formula; symmetry; theory; minimum plasma frequency [eV]
Nb₃V₄Cr intermetallic; P4/mmm, tetragonal; ML-r2SCAN; 4.03